Predictions of a model fitted to DFT for real and hypothetical materials:

ML-r²SCAN+rVV10 predicts that orthorhombic C6H12Br2GeSe2 (space group Cmc21) (remark: without LO-TO splitting) has a highest optical phonon frequency at Γ of 3196 cm⁻¹. ML-r2SCAN predicts that Cr12Co5Sn3Te32 (space group Cmm2) (remark: without LO-TO splitting) has a highest optical phonon frequency at Γ of 255 cm⁻¹.